Estimated by a model fitted to DFT

We ran ML-predicted r2SCAN on Re hopping via vacancies in Au (space group Fm-3m) (fcc, on Au's site, paired with a vacancy of Au) and found that its energy barrier for diffusion (excluding formation) is 1.37 eV.
We ran ML-estimated HSE06 on Cl at a site normally held by Ge in the first coordination shell of an interstitial F atom in diamond-cubic Ge and found that its binding energy (positive if they attract) (Cl_Ge(+3) + F_i(-1) → Cl_Ge–F_i(+2)) is 1.73 eV.
When a complex of the Ti_Si substitutional defect and La on the Zr sublattice at nearest-neighbour separation in zircon-type ZrSiO4 is calculated with ML-HSE06, the binding energy associated with La_Zr(-1) + Ti_Si(-1) → La_Zr–Ti_Si(-2) is -0.16 eV.
We ran ML-r2SCAN on Hf_i, q = +4 in CaF2 (space group Fm-3m) (fluorite-type) and found that its migration barrier is 3.02 eV.
We ran estimated HSE06 on magnesium at a gallium site next to a vacant nitrogen site in hexagonal GaN and found that its binding energy (positive if they attract) (Mg_Ga(-1) + v_N(+1) → Mg_Ga–v_N(0)) is 0.95 eV.
When substitutional Nb on the Si site paired with As occupying one Si site at nearest-neighbour distance in 4H-SiC is calculated with estimated HSE06, the binding energy when E_F lies at the valence band's top is -0.43 eV.
We ran ML-predicted HSE06 on a complex of silver on the aluminum site and titanium in place of one aluminum atom in wurtzite AlN (space group P63mc) and found that its binding energy for E_F pinned at the conduction band's bottom is -0.39 eV.
When Y on the B sublattice and one Cr atom in an interstitial position side by side in cubic BAs (space group F-43m) is calculated with estimated HSE06, the binding energy (positive if they attract) (Y_B(0) + Cr_i(0) → Y_B–Cr_i(0)) is 0.34 eV.
When the P_Si-Li_i pair in β-Si3N4 is calculated with ML-HSE06, the binding energy for E_F pinned at mid-gap is -0.55 eV.
We ran estimated HSE06 on an O atom at an interstitial site beside Te at an O site in monoclinic HfO2 (remark: shallow levels aren't counted) and found that its energy of the +2/0 transition above the valence band top is 2.44 eV.
When Fe(Zn) diffusing via V(Zn), q = -1 in ZnO (space group P63mc) (wurtzite) is calculated with ML-r2SCAN, the rate-limiting migration barrier is 1.16 eV.
When the S_Se-Se_Zn pair in zinc-blende ZnSe is calculated with ML-estimated HSE06, the binding energy (positive if they attract) (S_Se(0) + Se_Zn(+1) → S_Se–Se_Zn(+1)) is 0.44 eV.